# Output of a DFT surrogate for possibly hypothetical materials (not first-principles results)

ML-r²SCAN run on ErBi/BP (001) stack finished: interface energy E_int = 0.87 J/m^2
ML-r²SCAN run on LaZn5/Ga2AsSb (110) stack finished: interface energy E_int = 0.23 J/m^2
ML-r²SCAN run on ZrPt3/Ga2AsP (110) stack finished: interface energy E_int = 0.86 J/m^2
ML-r²SCAN run on Nb6C5 on α-Ga2O3(0001) finished: interface energy E_int = -0.34 J/m^2
ML-r²SCAN run on W2B on CdZnTe2(110) finished: interface energy E_int = 2.15 J/m^2
ML-r²SCAN run on ScRu/BAs (001) stack finished: interface energy E_int = -0.19 J/m^2
ML-r²SCAN run on ReSi/AlGaN2 (000-1) stack finished: interface energy E_int = 1.25 J/m^2
ML-r²SCAN run on La2Sn5/3C-SiC (001) stack finished: interface energy E_int = 1.70 J/m^2
ML-r²SCAN run on Zr3Au/ZnS (001) stack finished: interface energy E_int = -0.67 J/m^2
ML-r²SCAN run on NbO/ZnO (10-10) stack finished: interface energy E_int = -2.18 J/m^2
ML-r²SCAN run on TaNi3/N-terminated diamond (001) stack finished: interface energy E_int = 3.19 J/m^2
ML-r²SCAN run on ScPt3 on BeTe(110) finished: interface energy E_int = 0.65 J/m^2
ML-r²SCAN run on AuGa/GaAs (001) stack finished: interface energy E_int = 0.77 J/m^2
ML-r²SCAN run on ScPd on 3C-SiC(001) finished: interface energy E_int = 1.26 J/m^2
ML-r²SCAN run on WP2/ZnO (000-1) stack finished: interface energy E_int = 1.25 J/m^2
ML-r²SCAN run on TiAl/β-Ga2O3 (100) stack finished: interface energy E_int = -2.93 J/m^2
ML-r²SCAN run on CuTe on AlSb(110) finished: interface energy E_int = 0.31 J/m^2
ML-r²SCAN run on Nb3Ga/Si (001) stack, with Au segregated at the interface finished: interface energy E_int = 0.40 J/m^2
ML-r²SCAN run on Sc5Si3/c-BN (110) stack finished: interface energy E_int = 2.52 J/m^2
ML-r²SCAN run on TiS on ZnO(10-10) finished: interface energy E_int = -1.32 J/m^2
ML-r²SCAN run on PtCoO2/β-Ga2O3 (001) stack finished: interface energy E_int = 0.65 J/m^2
ML-r²SCAN run on ScB2 on 3C-SiC(001) finished: interface energy E_int = 2.34 J/m^2
ML-r²SCAN run on ZrGe2/GaAs (001) stack finished: interface energy E_int = 0.17 J/m^2
ML-r²SCAN run on Sc3Si5/InP (110) stack finished: interface energy E_int = 0.12 J/m^2
ML-r²SCAN run on Sc3RuC4/GaN (0001) stack finished: interface energy E_int = 0.08 J/m^2
ML-r²SCAN run on CrSi/Si (001) stack, with Se segregated at the interface finished: interface energy E_int = 1.54 J/m^2
ML-r²SCAN run on Sr on InGaP2(001) finished: interface energy E_int = -2.50 J/m^2
ML-r²SCAN run on Fe/H-terminated diamond (111) stack finished: interface energy E_int = 3.35 J/m^2
ML-r²SCAN run on Ta2Ni/F-terminated diamond (001) stack finished: interface energy E_int = -1.40 J/m^2
ML-r²SCAN run on PtSn/α-Ga2O3 (11-20) stack finished: interface energy E_int = 1.55 J/m^2
ML-r²SCAN run on Ti3SiC2/BeTe (001) stack finished: interface energy E_int = -0.68 J/m^2
ML-r²SCAN run on ZrSi/Ga2AsP (001) stack finished: interface energy E_int = 0.53 J/m^2